Neural-network predictions for real and hypothetical materials (not calculations):

CoGaS3 (P321) / ML-r²SCAN+rVV10 / predicted minimum vertical gap between the valence and conduction bands: 1.07 eV
Ta12TcNi2B2C2 (Cm) / ML-r2SCAN / magnetic polarization J: 0.024 T
monoclinic Mo$_{2}$PaUS$_{8}$ (C2/m, no. 12) / ML-HSE06 / magnetic polarization J: 0.053 T
rutile IrO$_{2}$ (110)/cuprite Cu$_{2}$O (111) / ML-r²SCAN+rVV10 with HSE06 band edges (remark: this method failed a lab check) / φ$_{Bp}$: 0.79 eV
monoclinic NiRu$_{2}$Ca$_{6}$ (C2/c, no. 15) / ML-r²SCAN+rVV10 / bulk modulus B: 36 GPa
triclinic C$_{14}$H$_{28}$N$_{4}$O$_{18}$S$_{2}$V$_{2}$ (P$\bar{1}$, no. 2) / ML-r²SCAN+rVV10 / electron effective mass for density of states calculations: 14.9 m_0
cubic Ir (100)/h-YInO$_{3}$ (10$\bar{1}$0) / ML-r²SCAN+rVV10 with HSE06 band edges (remark: this method failed a lab check) / φ$_{Bp}$: 2.76 eV
orthorhombic PtRh$_{2}$Mn (Pnma, no. 62) / ML-r2SCAN / spectral reflectance R(λ) at 550 nm: 68.4 %